| Compound | Method | Remark | ΔE_form [eV atom⁻¹] |
|---|---|---|---|
| a-(Al2O3)0.31(In2O3)0.24(SnO2)0.45 | ML-r²SCAN+rVV10 | a learned potential made the glass | -2.3 |
| a-(TiO2)0.925(B2O3)0.075 | ML-r²SCAN+rVV10 | a learned potential made the glass | -3.2 |